{"compound": "La-Ga-Fe-Pt compound La5Ga5Fe6Pt4", "space_group": "Pmma, no. 51", "method": "ML-DFT-r2SCAN", "heat of formation [eV/atom]": -0.61}